# Estimates from a network trained on simulations for possibly hypothetical materials (not first-principles results)

* In0.125Ga0.875As0.125Sb0.875–In0.6875Al0.3125As0.8125Sb0.1875 heterointerface, strained to GaSb (001): ML-HSE06 with spin–orbit coupling predicted band gap of In0.125Ga0.875As0.125Sb0.875 0.380 eV
* HgxMg1−xSe (x = 0.625)–In0.6875Al0.3125As0.4375P0.5625 heterointerface, strained to InAs (110): ML-HSE06 with spin–orbit coupling predicted band gap of Hg0.625Mg0.375Se 0.88 eV
* InAs–In0.125Ga0.875As0.3125Sb0.6875 heterointerface, strained to InP (001): ML-HSE06 with spin–orbit coupling predicted band gap of InAs 0.326 eV
* InxGa1−xAs (x = 0.6875)–Ge heterointerface, strained to In0.125Al0.875Sb (001): ML-HSE06 with spin–orbit coupling predicted band gap of In0.6875Ga0.3125As 0.167 eV
* In0.125Al0.875As0.4375P0.5625–Ge heterointerface, strained to Si0.75Ge0.25 (001): ML-HSE06 with spin–orbit coupling predicted band gap of In0.125Al0.875As0.4375P0.5625 1.77 eV
* AlAs1−xSbx (x = 0.125)–GaAs1−xSbx (x = 0.5) heterointerface, strained to InP (110): ML-HSE06 with spin–orbit coupling predicted band gap of AlAs0.875Sb0.125 1.63 eV
* In0.125Al0.375Ga0.5N–InxAl1−xN (x = 0.3125) heterointerface, strained to GaN (0001): ML-HSE06 with spin–orbit coupling predicted band gap of In0.125Al0.375Ga0.5N 3.34 eV
* Si0.875Sn0.125/Sn on Si(001): ML-HSE06 with spin–orbit coupling predicted band gap of Si0.875Sn0.125 0.61 eV
* CdxMg1−xS (x = 0.3125)–ZnS1−xSex (x = 0.875) heterointerface, strained to ZnSe (001): ML-HSE06 with spin–orbit coupling predicted band gap of Cd0.3125Mg0.6875S 3.55 eV
* AlxGa1−xSb (x = 0.875)–Hg0.125Zn0.625Cd0.25S0.1875Te0.8125 heterointerface, strained to ZnTe (001): ML-HSE06 with spin–orbit coupling predicted band gap of Al0.875Ga0.125Sb 1.36 eV
* Si0.25Ge0.625Sn0.125/Si on Si0.96Ge0.04(001): ML-HSE06 with spin–orbit coupling predicted band gap of Si0.25Ge0.625Sn0.125 0.347 eV
* AlP–AlxGa1−xSb (x = 0.3125) heterointerface, strained to GaAs (001): ML-HSE06 with spin–orbit coupling predicted band gap of AlP 1.91 eV
* InxAl1−xAs (x = 0.5)–GaAs1−xSbx (x = 0.1875) heterointerface, strained to InP (001): ML-HSE06 with spin–orbit coupling predicted band gap of In0.5Al0.5As 1.43 eV
* ZnS0.6875Te0.3125/GaP on GaAs(001): ML-HSE06 with spin–orbit coupling predicted band gap of ZnS0.6875Te0.3125 2.01 eV
* In0.9375Al0.0625As0.5625P0.4375–AlxGa1−xAs (x = 0.125) heterointerface, strained to GaAs (001): ML-HSE06 with spin–orbit coupling predicted band gap of In0.9375Al0.0625As0.5625P0.4375 0.92 eV
* InxAl1−xP (x = 0.6875)–InAs heterointerface, strained to In0.375Al0.625As (001): ML-HSE06 with spin–orbit coupling predicted band gap of In0.6875Al0.3125P 1.98 eV
* GaAs0.1875Sb0.8125/Al0.75Ga0.25Sb on GaAs(110): ML-HSE06 with spin–orbit coupling predicted band gap of GaAs0.1875Sb0.8125 0.439 eV
* InAs/Hg0.375Cd0.625Se on InAs(001): ML-HSE06 with spin–orbit coupling predicted band gap of InAs 0.294 eV
* Mg0.25Zn0.75O/Al0.4375Ga0.5625N on GaN(0001): ML-HSE06 with spin–orbit coupling predicted band gap of Mg0.25Zn0.75O 3.06 eV
* In0.3125Al0.1875Ga0.5As0.625P0.375–In0.1875Al0.8125As0.9375Sb0.0625 heterointerface, strained to InP (001): ML-HSE06 with spin–orbit coupling predicted band gap of In0.3125Al0.1875Ga0.5As0.625P0.375 1.17 eV
* AlAs1−xSbx (x = 0.6875)–In0.8125Al0.1875As0.5625P0.4375 heterointerface, strained to GaSb (110): ML-HSE06 with spin–orbit coupling predicted band gap of AlAs0.3125Sb0.6875 1.44 eV
* ZnS0.1875Se0.75Te0.0625–InxGa1−xP (x = 0.3125) heterointerface, strained to GaAs (110): ML-HSE06 with spin–orbit coupling predicted band gap of ZnS0.1875Se0.75Te0.0625 2.23 eV
* In0.75Ga0.25As/In0.4375Al0.5625As0.8125Sb0.1875 on InP(001): ML-HSE06 with spin–orbit coupling predicted band gap of In0.75Ga0.25As 0.443 eV
* In0.125Al0.375Ga0.5N–AlxGa1−xN (x = 0.8125) heterointerface, strained to ZnO (10−10): ML-HSE06 with spin–orbit coupling predicted band gap of In0.125Al0.375Ga0.5N 3.30 eV
* MgS/In0.3125Al0.25Ga0.4375As on GaAs(110): ML-HSE06 with spin–orbit coupling predicted band gap of MgS 4.61 eV
* Ge0.90625Sn0.09375/AlAs on Si(110): ML-HSE06 with spin–orbit coupling predicted band gap of Ge0.90625Sn0.09375 0.164 eV
* GaAs–InxAl1−xP (x = 0.25) heterointerface, strained to Al0.9375Ga0.0625As (001): ML-HSE06 with spin–orbit coupling predicted band gap of GaAs 1.28 eV
* InxAl1−xAs (x = 0.75)–Al0.5Ga0.5As0.75Sb0.25 heterointerface, strained to InP (001): ML-HSE06 with spin–orbit coupling predicted band gap of In0.75Al0.25As 0.87 eV
* AlAs1−xPx (x = 0.875)–InxAl1−xP (x = 0.25) heterointerface, strained to Ge (110): ML-HSE06 with spin–orbit coupling predicted band gap of AlAs0.125P0.875 1.99 eV
* Si1−xGex (x = 0.875)–HgxCd1−xS (x = 0.1875) heterointerface, strained to MgS0.9375Te0.0625 (110): ML-HSE06 with spin–orbit coupling predicted band gap of Si0.125Ge0.875 0.541 eV
* InxGa1−xAs (x = 0.3125)–InxGa1−xP (x = 0.5) heterointerface, strained to Al0.625Ga0.375P (001): ML-HSE06 with spin–orbit coupling predicted band gap of In0.3125Ga0.6875As 0.90 eV
* GaN–In0.375Al0.1875Ga0.4375N heterointerface, strained to GaN (0001): ML-HSE06 with spin–orbit coupling predicted band gap of GaN 3.27 eV